Surrogate-model predictions

ML-predicted r2SCAN+rVV10 predicts that Fm-3m RbH(110) on F-43m AlAs(110) has a work of separation of 1.2 J/m².
ML-predicted r2SCAN+rVV10 predicts that Ta(100) on BaCu$_{2}$O$_{2}$(101) (remark: this method failed a lab check: work of separation) has a work of separation of 1.8 J/m².
ML-predicted r2SCAN+rVV10 predicts that NbP(101) on BaAgP(11$\bar{2}$0) (remark: this method failed a lab check: work of separation) has a work of separation of 1.7 J/m².
ML-predicted r2SCAN+rVV10 predicts that Bi$_{2}$Te$_{2}$Se(0001) on hexagonal CdS(0001)B has a work of separation of 0.4 J/m².